{"formula": "Sc3In–GaAs(100) interface", "xc": "ML-r2SCAN with HSE06 band edges", "remark": "this method failed a lab check", "Φ_Bn [eV]": 0.27}
{"formula": "Nb3Ga2–ZnO(10-10) interface", "xc": "ML-r2SCAN with HSE06 band edges", "remark": "this method failed a lab check", "Φ_Bn [eV]": -0.04}
{"formula": "HfC on InAlAs2(110)", "xc": "ML-r2SCAN with HSE06 band edges", "remark": "this method failed a lab check", "Φ_Bn [eV]": 0.38}
{"formula": "ZrW2–InGaAs2(001) interface", "xc": "ML-r2SCAN with HSE06 band edges", "remark": "this method failed a lab check", "Φ_Bn [eV]": -0.15}
{"formula": "NiSi2 on N-terminated diamond(001)", "xc": "ML-r2SCAN with HSE06 band edges", "remark": "this method failed a lab check", "Φ_Bn [eV]": 3.22}
{"formula": "ScIr–ZnO(000-1) interface", "xc": "ML-r2SCAN with HSE06 band edges", "remark": "this method failed a lab check", "Φ_Bn [eV]": 0.14}
{"formula": "HfNi2Si2–Ga2AsSb(001) interface", "xc": "ML-r2SCAN with HSE06 band edges", "remark": "this method failed a lab check", "Φ_Bn [eV]": 0.19}
{"formula": "VNi2Ga on Ge(001)", "xc": "ML-r2SCAN with HSE06 band edges", "remark": "this method failed a lab check", "Φ_Bn [eV]": 0.48}
{"formula": "Mn2Ga5–InP(110) interface", "xc": "ML-r2SCAN with HSE06 band edges", "remark": "this method failed a lab check", "Φ_Bn [eV]": 0.29}
{"formula": "TiC–Ge(110) interface", "xc": "ML-r2SCAN with HSE06 band edges", "remark": "this method failed a lab check", "Φ_Bn [eV]": 0.46}
{"formula": "Zr5Ge3–CdZnTe2(110) interface", "xc": "ML-r2SCAN with HSE06 band edges", "remark": "this method failed a lab check", "Φ_Bn [eV]": 0.39}
{"formula": "ErH2–N-terminated diamond(100) interface", "xc": "ML-r2SCAN with HSE06 band edges", "remark": "this method failed a lab check; 4f levels left out", "Φ_Bn [eV]": 3.46}
{"formula": "Ni3Ge on AlGaAs2(110)", "xc": "ML-r2SCAN with HSE06 band edges", "remark": "this method failed a lab check", "Φ_Bn [eV]": 0.81}
{"formula": "TaN on β-Ga2O3(100)", "xc": "ML-r2SCAN with HSE06 band edges", "remark": "this method failed a lab check", "Φ_Bn [eV]": 0.24}
{"formula": "BeCo–InP(110) interface", "xc": "ML-r2SCAN with HSE06 band edges", "remark": "this method failed a lab check", "Φ_Bn [eV]": 0.22}
{"formula": "Sc on c-BN(001)", "xc": "ML-r2SCAN with HSE06 band edges", "remark": "this method failed a lab check", "Φ_Bn [eV]": 3.22}